Learned estimates of DFT results:

Calculations on Be7ZnGa8Bi8 [C2/c] with ML-r²SCAN+rVV10 shifted to the HSE06 gap yield an estimated excess of the optical onset over the energy gap of 0.413 eV.

With ML-r²SCAN shifted to the HSE06 gap, we obtain for Cd₂Sn₂GeTe₃SeS [P3m1, No. 156] an estimated excess of the optical onset over the energy gap of 0.365 eV.

With ML-r²SCAN shifted to the HSE06 gap + spin-orbit coupling, we obtain for Mg3Mn6Te4Se2S3 [P-1] an estimated excess of the optical onset over the energy gap of 0.297 eV.

With ML-r²SCAN shifted to the HSE06 gap, we obtain for AgScZrS₄ [Imma, No. 74] an estimated excess of the optical onset over the energy gap of 0.136 eV.

Calculations on C₃H₄BrCdP₃S [P2₁/c, No. 14] with ML-r²SCAN+rVV10 shifted to the HSE06 gap yield an estimated excess of the optical onset over the energy gap of 0.155 eV.

With ML-r²SCAN+rVV10 shifted to the HSE06 gap, we obtain for Ag2FeSiSe4 [Pmn21] an estimated excess of the optical onset over the energy gap of 0.110 eV.

Calculations on Ag4Te3WO14 [P6322] with ML-r²SCAN+rVV10 shifted to the HSE06 gap yield an estimated excess of the optical onset over the energy gap of 0.491 eV.

Calculations on Tl₄ZnBr₅Cl [C2/c, No. 15] with ML-r²SCAN shifted to the HSE06 gap + spin-orbit coupling yield an estimated excess of the optical onset over the energy gap of 0.135 eV.

Calculations on Sr₄Y₂Pd₂Br₆O₁₁ [I4mm, No. 107] with ML-r²SCAN+rVV10 shifted to the HSE06 gap yield an estimated excess of the optical onset over the energy gap of 0.396 eV.

Calculations on MgTa₇Nb₇Tl₁₆MoO₄₈ [P1̄, No. 2] with ML-r²SCAN shifted to the HSE06 gap yield an estimated excess of the optical onset over the energy gap of 0.830 eV.

Calculations on RbCuCoF₆ [C2/c, No. 15] with ML-r²SCAN+U shifted to the HSE06 gap yield an estimated excess of the optical onset over the energy gap of 0.050 eV.

With ML-r²SCAN shifted to the HSE06 gap, we obtain for CuTaBO5 [C2/c] an estimated excess of the optical onset over the energy gap of 0.090 eV.

With ML-r²SCAN+rVV10 shifted to the HSE06 gap, we obtain for Sr₈AsP₃Cl₄ [R3̄m, No. 166] an estimated excess of the optical onset over the energy gap of 0.098 eV.

Calculations on CuSnPS₅ [P1̄, No. 2] with ML-r²SCAN+rVV10 shifted to the HSE06 gap yield an estimated excess of the optical onset over the energy gap of 0.222 eV.

Calculations on CdGa₂S₄ [I4̄, No. 82] with ML-r²SCAN+rVV10 shifted to the HSE06 gap yield an estimated excess of the optical onset over the energy gap of 0.043 eV.

Calculations on Cs2GaPSe2S4 [P1] with ML-r²SCAN+rVV10 shifted to the HSE06 gap yield an estimated excess of the optical onset over the energy gap of 0.157 eV.

With ML-r²SCAN+rVV10 shifted to the HSE06 gap, we obtain for K₃AgSn₃S₈ [P4/nbm, No. 125] an estimated excess of the optical onset over the energy gap of 0.291 eV.

With ML-r²SCAN+rVV10 shifted to the HSE06 gap, we obtain for LaAlSe₃ [C2/m, No. 12] an estimated excess of the optical onset over the energy gap of 0.706 eV.

Calculations on Ba₂Ag₂TeOF₂ [P4mm, No. 99] with ML-r²SCAN shifted to the HSE06 gap yield an estimated excess of the optical onset over the energy gap of 0.120 eV.

Calculations on Mg2CoF6 [R3] with ML-r²SCAN+U+rVV10 shifted to the HSE06 gap yield an estimated excess of the optical onset over the energy gap of 1.715 eV.

With ML-r²SCAN shifted to the HSE06 gap, we obtain for Ce₂Te₇Se₁₇F₂ [P2/c, No. 13] an estimated excess of the optical onset over the energy gap of 0.136 eV.

With ML-r²SCAN+rVV10 shifted to the HSE06 gap, we obtain for C20F22O4 [C2] an estimated excess of the optical onset over the energy gap of 0.097 eV.

Calculations on Cs₂CdCaCl₆ [Fm3̄m, No. 225] with ML-r²SCAN+U+rVV10 shifted to the HSE06 gap yield an estimated excess of the optical onset over the energy gap of 0.298 eV.

With ML-r²SCAN shifted to the HSE06 gap, we obtain for K2Ru(NO2)4Br2 [C2] an estimated excess of the optical onset over the energy gap of 0.071 eV.